Surrogate-model predictions

With estimated r2SCAN, we obtain for In migration by the interstitial mechanism in HfO2 (space group Pca21) (polar orthorhombic, charge +3) a migration barrier of 2.15 eV. With ML-predicted HSE06, we obtain for Ca on Ga's site next to Mg on Zn's site in InGaZnO4 (space group P2/m) (an ordered alloy) a pair binding energy (neutral pair from neutral constituents, positive means attraction) of 0 eV. Calculations on the Te_N-C_N complex in β-Si3N4 with ML-HSE06 (remark: shallow levels aren't counted) yield a (2-/0) transition level above the valence band of 5.12 eV. Calculations on Fe interstitial migration in 3C-SiC (space group F-43m) (q=+1) with ML-r2SCAN yield a migration barrier of 2.44 eV. Calculations on the H_i-Sn_Al complex in alpha-Al2O3 (space group R-3c) with estimated HSE06 yield a pair binding energy (Fermi level in the middle of the gap, positive means attraction) of -0.33 eV. Calculations on the Lu_Zr-Al_Zr complex in baddeleyite (ZrO2) with ML-predicted HSE06 yield a pair binding energy (neutral pair from neutral constituents, positive means attraction) of 1.43 eV. Calculations on S interstitial migration in bixbyite Y2O3 (space group Ia-3) (q=-2) with ML-estimated r2SCAN yield a migration barrier of 1.73 eV. Calculations on the Cu_i-As_Si complex in Si with surrogate HSE06 yield a pair binding energy (As_Si^+ + Cu_i^0 -> (As_Si-Cu_i)^+, positive means attraction) of 0.04 eV. Calculations on the Cu_i-Ca_Ga complex in Ga1 N1 with ML-estimated HSE06 (remark: shallow levels aren't counted) yield a (0/+) donor level above the valence band of 1.18 eV. Calculations on the Ca_Al-As_N complex in Al1 N1 with ML-estimated HSE06 yield a pair binding energy (neutral pair from neutral constituents, positive means attraction) of 1.04 eV. Calculations on the Lu_Al-Ga_La complex in rhombohedral LaAlO3 (space group R-3c) with ML-HSE06 yield a pair binding energy (Fermi level at the valence band maximum, positive means attraction) of 0.54 eV. With ML-estimated HSE06, we obtain for Ta on Ce's site next to interstitial H in ceria (CeO2) (space group Fm-3m) a pair binding energy (Ta_Ce^0 + H_i^0 -> (Ta_Ce-H_i)^0, positive means attraction) of 0.65 eV.